Pbam Bi2Al4O9(100) on I4/mmm Rb2CaH4(001)
functional: ML-r2SCAN+rVV10
remark: this method failed a lab check
work of interfacial separation: 0.5 J/m2

non-crystalline Ge12Si11As23Te22Se32
functional: ML-r2SCAN+D3
remark: a learned potential made the glass
estimated E_g excluding tail states: 1.4 eV